compound  symmetry  theory  interband ε2 (0.5 eV)
Sc3PtZn2  P-3m1  ML-r²SCAN  75